Estimated by a model fitted to DFT

At the surrogate r2SCAN+rVV10 level, cubic Co₂MnGa(100) on top of tetragonal BaWO₄(001) (remark: this method failed a lab check: work of separation) shows an interfacial work of separation of 1.35 J/m2.